Machine-learning estimates, not calculations

surrogate r2SCAN+rVV10 run on I-4 Ni3P(110) on P-3m1 CaMg2Sb2(0001) (remark: this method failed a lab check: work of separation) finished: W_sep = 1.55 J m⁻²
surrogate r2SCAN+rVV10 run on zircon-type HfSiO4(101) covered by cubic Rb2S(110) finished: W_sep = 1.18 J m⁻²
surrogate r2SCAN+rVV10 run on HfO2(010) [Pbca] covered by marcasite-type NiSb2(010) (remark: this method failed a lab check: work of separation) finished: W_sep = 0.83 J m⁻²
surrogate r2SCAN+rVV10 run on Fm-3m LaSe(100) on Fm-3m Fe3Al(100) finished: W_sep = 1.84 J m⁻²
surrogate r2SCAN+rVV10 run on orthorhombic Ru2Si(100) covered by cubic LaRu2(100) finished: W_sep = 4.53 J m⁻²
surrogate r2SCAN+rVV10 run on tetragonal Nb5Se4(100) covered by hexagonal Ti3Se4(10-10) finished: W_sep = 1.56 J m⁻²
surrogate r2SCAN+rVV10 run on P-3m1 Sc2C(0001) on Im-3m Li(100) finished: W_sep = 1.36 J m⁻²
surrogate r2SCAN+rVV10 run on Pm-3m LiTl(100) on R-3m KNdTe2(10-11) (remark: this method failed a lab check: work of separation) finished: W_sep = 0.49 J m⁻²
surrogate r2SCAN+rVV10 run on monoclinic Nb2Se3(10-1) covered by monoclinic CuAl(11-2) finished: W_sep = 1.01 J m⁻²
surrogate r2SCAN+rVV10 run on zircon-type HfSiO4(101) covered by TiO2(101) [I41/amd] finished: W_sep = 1.47 J m⁻²
surrogate r2SCAN+rVV10 run on β-Mg2Si(111) covered by hexagonal WC(10-11) (remark: this method failed a lab check: work of separation) finished: W_sep = 2.61 J m⁻²
surrogate r2SCAN+rVV10 run on cubic GaAs(100) covered by cubic Si(110) finished: W_sep = 2.21 J m⁻²
surrogate r2SCAN+rVV10 run on Fm-3m VH2(110) on I41/amd Sn(100) finished: W_sep = 1.5 J m⁻²
surrogate r2SCAN+rVV10 run on antiperovskite Ti3AlC(111) covered by cubic HfW2(111) finished: W_sep = 5.83 J m⁻²
surrogate r2SCAN+rVV10 run on cubic KZnF3(100) covered by CuAu-I-type MnPt(001) (remark: this method failed a lab check: work of separation) finished: W_sep = 1.4 J m⁻²
surrogate r2SCAN+rVV10 run on rhombohedral RbIO3(11-20) covered by cubic HfRu(100) (remark: this method failed a lab check: work of separation) finished: W_sep = 6.06 J m⁻²
surrogate r2SCAN+rVV10 run on orthorhombic AuSn4(010) covered by perovskite Ti3AlN(100) finished: W_sep = 2.24 J m⁻²
surrogate r2SCAN+rVV10 run on Pm-3m TbMg(100) on Pm-3m YAg(110) finished: W_sep = 2.13 J m⁻²
surrogate r2SCAN+rVV10 run on P63/mmc Ta2AlC(0001) on P63/mmc Ti2AlC(0001) finished: W_sep = 5.67 J m⁻²
surrogate r2SCAN+rVV10 run on tetragonal Cu2ZnGeS4(001) covered by pyrochlore Bi2Ru2O7(100) (remark: this method failed a lab check: work of separation) finished: W_sep = 1.34 J m⁻²
surrogate r2SCAN+rVV10 run on I4/mmm TiGa3(112) on Fd-3m PrPt2(110) finished: W_sep = 3.02 J m⁻²
surrogate r2SCAN+rVV10 run on C49 ZrSi2(001) covered by hexagonal close-packed Os(10-10) finished: W_sep = 4.43 J m⁻²
surrogate r2SCAN+rVV10 run on orthorhombic Ni3B(001) covered by fcc Cu(111) finished: W_sep = 3.87 J m⁻²
surrogate r2SCAN+rVV10 run on P6/mmm BaAg5(0001) on P63/mmc InGaO3(0001) (remark: this method failed a lab check: work of separation) finished: W_sep = 1.66 J m⁻²
surrogate r2SCAN+rVV10 run on kesterite-type Cu2ZnSnS4(100) covered by Cu3Au-type NbIr3(100) (remark: this method failed a lab check: work of separation) finished: W_sep = 3.04 J m⁻²
surrogate r2SCAN+rVV10 run on Pbcn V2C(110) on Fm-3m YN(100) (remark: this method failed a lab check: work of separation) finished: W_sep = 2.35 J m⁻²
surrogate r2SCAN+rVV10 run on tetragonal CdAs2(110) covered by rutile-type IrO2(110) (remark: this method failed a lab check: work of separation) finished: W_sep = 1.03 J m⁻²
surrogate r2SCAN+rVV10 run on orthorhombic PtGe2(010) covered by trigonal Ni2In3(10-10) finished: W_sep = 2.2 J m⁻²
surrogate r2SCAN+rVV10 run on Co(0001) on O-ended PtCoO2(0001) (delafossite structure) (remark: this method has passed no lab check, and failed one on pairs that react) finished: W_sep = 3.39 J m⁻²
surrogate r2SCAN+rVV10 run on rhombohedral SmSI(0001) covered by rhombohedral TiNb3O6(10-11) finished: W_sep = 0.37 J m⁻²
surrogate r2SCAN+rVV10 run on face-centered cubic Au(100) covered by tetragonal TiAl(001) finished: W_sep = 4.88 J m⁻²
surrogate r2SCAN+rVV10 run on tetragonal CuGaSe2(101) covered by face-centered cubic Pt(110) (remark: this method failed a lab check: work of separation) finished: W_sep = 2.05 J m⁻²